Estimates, from a fitted model

# ML-estimated band gap [eV]; ML-estimated bulk modulus [GPa]; ML-estimated Debye characteristic temperature [K]; ML-estimated hardness [GPa]; ML-estimated formation energy [eV atom⁻¹]
DyFe2ClO4, 1.72 108 382 5.2 -2.3
K2Pt(IO3)6, 2.41 29.7 221 2.57 -0.62
Er0.8Lu0.2BTe3, 0.82 34.9 176 2.28 -0.71
Zn0.7Mg0.3Te (#216), 2.51 45.9 212 1.24 -0.73
YCrSbClO4, 2.04 88 381 5.2 -2.5
Cs3Sm(AsS4)2, 2.35 17.1 164 1.17 -1.1
ZnCu2Si0.38Sn0.62S4, 1.86 79 324 3.51 -0.62
Li2IrSO6, 1.77 74 395 5.2 -1.7
TiZn3Re2O12, 3.09 91 344 5.5 -2.0
Cu2O4Se0.96Ru0.04, 2.41 73 330 3.96 -0.9
ordered Al0.5Ga1.5S3, 3.32 46.8 324 4.62 -1.1
BaLi4Mo3O12, 3.88 45.7 354 3.97 -2.4
V3P2O9, 1.09 99 535 9.5 -2.6
K3Ca3GaSb4, 0.94 27.0 201 2.20 -0.79
Fe0.4Cu0.6Cr2Se4, 0.55 73 267 3.42 -0.64
SrSi0.8Ge0.2N2, 4.03 125 465 11.3 -1.3
Zn1.007Te0.945Sb0.0122As0.0368, 2.02 49.3 227 1.44 -0.58
CsAg2SbO4, 2.29 59 202 2.95 -1.1
Tm3Hg2Rh3O11, 1.94 164 305 7.8 -2.1
ScCuSb2S6, 1.10 43.3 262 2.00 -0.75
InCu0.29Ag0.71Te2, 0.92 37.1 169 1.37 -0.30
Zn2PCl, 2.66 46.4 268 2.56 -0.79
Cs2SnI5H0.3Br0.7, 1.11 10.5 98.7 0.66 -1.1
Tm0.03Ar0.97, 11.63 2.98 95.2 0.335 -1.1
ZnAl4B2O10 (#14), 7.16 202 835 14.8 -3.1
AgCuGa2O2.8Se1.2, 1.60 90 278 3.81 -1.2
La2Sn0.4Ge0.6Se5, 1.56 51 223 3.08 -1.6
KFeSiSe4, 1.54 20.3 180 1.69 -0.78
Gd4LiNb3S12, 1.17 76 289 3.79 -1.8
BaAg2S2Sn2Se4, 1.57 32.9 176 1.65 -0.75
In3Ag3Se8S, 1.30 39.1 173 1.34 -0.38
Ga2HgO4, 2.98 160 327 6.5 -1.7